Surrogate-model predictions

When interstitial Be next to interstitial Ni in monoclinic HfO2 (P21/c) is calculated with ML-estimated HSE06, the Fermi-level-dependent binding energy at the host's own trapped hole's level is -1.71 eV.
We ran ML-estimated HSE06 on the C_O-Re_Zr pair in monoclinic ZrO2 and found that its binding energy of the pair in charge state -1 is 1.61 eV.
When S substituting for C paired with an extra Cr atom between lattice sites at nearest-neighbour distance in C (Fd-3m) is calculated with surrogate HSE06, the binding energy (positive if they attract) (S_C(-1) + Cr_i(-1) → S_C–Cr_i(-2)) is 3.27 eV.
We ran surrogate HSE06 on the Ga_Si-Zn_Ge complex in zinc-blende SiGe (an ordered alloy) and found that its complex binding energy with E_F at the valence band's top is -0.17 eV.
When Ge on Zr's site next to Ta on Zr's site in HfZrO4 (Pc) (an ordered alloy) is calculated with ML-HSE06, the binding energy of the complex formed via Ge_Zr(-2) + Ta_Zr(-1) → Ge_Zr–Ta_Zr(-3) is -0.05 eV.
We ran estimated HSE06 on Zn at an Al site next to an extra, interstitial F atom in alpha-Al2O3 and found that its binding energy (positive if they attract) (Zn_Al(0) + F_i(0) → Zn_Al–F_i(0)) is 0.74 eV.
When an empty Si lattice site next to substitutional Ga on the C site in 4H-SiC is calculated with ML-predicted HSE06, the binding energy of the complex formed via Ga_C(-1) + v_Si(-1) → Ga_C–v_Si(-2) is 2.43 eV.
We ran ML-estimated hybrid DFT (HSE06) on an interstitial vanadium atom complexed with an interstitial F atom in silicon-I and found that its binding energy E$_b$ for $\mathrm{F_{i}}^{•}$ + $\mathrm{vanadium_{i}}^{•}$ -> ($\mathrm{F_{i}}$–$\mathrm{vanadium_{i}}$)$^{••}$ (positive = bound) is 0.42 eV.
When the Hf_Si-Zr_Si pair in β-Si3N4 is calculated with ML-HSE06, the charge-conserving binding energy for Hf_Si(-1) + Zr_Si(-1) → Hf_Si–Zr_Si(-2) is 0.43 eV.
When a nearest-neighbor pair of an Y_Ga substitution and lithium in place of one gallium atom in wurtzite GaN (P63mc) is calculated with estimated HSE06, the binding energy of the pair in charge state +1 is 0.41 eV.
We ran ML-estimated HSE06 on K on the W sublattice adjacent to one S atom in place of a host Se atom in bulk 2H-WSe2 and found that its binding energy, neutral complex from neutral partners is 0.66 eV.
We ran surrogate HSE06 on a nearest-neighbor pair of a vacant oxygen site and phosphorus in place of one oxygen atom in wurtzite ZnO (P63mc) and found that its complex binding energy, P_O(-1) + v_O(0) → P_O–v_O(-1) is 0.35 eV.
We ran ML-estimated HSE06 on the nearest-neighbour pair of an interstitial Li atom and a single Ge atom replacing Si in α-quartz SiO2 and found that its binding energy of the complex formed via Ge_Si(0) + Li_i(-1) → Ge_Si–Li_i(-1) is 2.65 eV.
When the Ge_Ga-Cr_i pair in monoclinic Ga2O3 is calculated with surrogate HSE06, the complex binding energy with E_F at mid-gap is -0.78 eV.
When the Cu_Mg-Sn_Mg pair in rock-salt MgO is calculated with ML-predicted HSE06, the binding energy of the pair in charge state -1 is 0.41 eV.
When the Be_i defect as a nearest neighbour of one Y atom in place of a host Si atom in Si2N2O (Cmc21) is calculated with estimated HSE06, the fixed-charge binding energy for Y_Si(-1) + Be_i(0) → Y_Si–Be_i(-1) is 0.64 eV.
When the B-on-Al substitution adjacent to La substituting for Al in wurtzite AlN is calculated with estimated HSE06, the binding energy (positive if they attract) (B_Al(+1) + La_Al(+1) → B_Al–La_Al(+2)) is 0.51 eV.
When a complex of potassium in place of one indium atom and zinc replacing an indium atom in bixbyite In2O3 (Ia-3) is calculated with ML-predicted HSE06, the binding energy (positive if they attract) (K_In(-1) + Zn_In(-1) → K_In–Zn_In(-2)) is 0.48 eV.
When Ga on Hf's site next to S on O's site in hafnon (HfSiO4) is calculated with surrogate HSE06, the binding energy when E_F lies at the conduction band's bottom is 0.69 eV.
When a complex of a single Ga atom replacing Y and Li at a site normally held by Y at nearest-neighbour separation in bixbyite Y2O3 is calculated with estimated HSE06, the binding energy for Ga_Y(-1) + Li_Y(-2) → Ga_Y–Li_Y(-3) is -0.09 eV.
We ran estimated HSE06 on the nearest-neighbour configuration of substitutional Ag on the Be site and a single In atom replacing Be in wurtzite BeO and found that its binding energy of the complex formed via Ag_Be(-1) + In_Be(+1) → Ag_Be–In_Be(0) is 0.67 eV.
When the Ba_Mo-Ba_Mo pair in 2H-MoS2 (P63/mmc) is calculated with ML-HSE06, the pair binding energy (Ba_Mo(0) + Ba_Mo(0) → Ba_Mo–Ba_Mo(0)) is 2.26 eV.
We ran ML-HSE06 on Zn on Ge's site next to interstitial Ni in diamond-cubic Ge and found that its binding energy when E_F lies at mid-gap is 0.32 eV.
When Ta on Ga's site next to interstitial C in zinc-blende GaAs is calculated with surrogate HSE06, the pair binding energy for a Fermi level at the valence band's top is 0.23 eV.